# ML estimates for real and hypothetical materials

When AgSSeY in No. 129 is calculated with ML-r2SCAN meta-GGA, the r²SCAN bandgap excluding SOC is 1.4 eV.
We ran ML-r2SCAN shifted to the HSE06 gap on Sr7HfGeSe10 in C2 and found that its direct absorption coefficient at 589 nm is 0 per μm.
We ran ML-r2SCAN meta-GGA on Au2Ga2SrZr in No. 164 and found that its interband ε2 at 3 eV is 12.
When CaNiPdGa2 in I-4m2 is calculated with ML-r2SCAN meta-GGA, the density of states at the Fermi level with spin-orbit coupling is 0.50 per eV per atom.